La2Sn3Se3 in No. 148 was studied in ML-hybrid DFT (HSE06), where its estimated Eg equals 0.23 eV.